crystal; space group; case; method; specific surface energy [J/m2]
dizirconium carbide (Zr2C); Pnnm; (100) surface; ML-r2SCAN meta-GGA; 2.12
GaCu3S4 (311) surface; P-43m; -; ML-r2SCAN meta-GGA; 0.63